SrDy2S4 [I-42d] / ML-HSE06 hybrid DFT / electronic permittivity: 6.24
NbBaF7 [P21/c] / ML-r2SCAN meta-GGA / electronic permittivity by r2SCAN: 2.46